A fitted model's guesses for real and hypothetical materials (not calculations):

RbPrSe4 (P4/nbm) | ML-r2SCAN+rVV10 (remark: 4f levels left out) | predicted bandgap energy 0.88 eV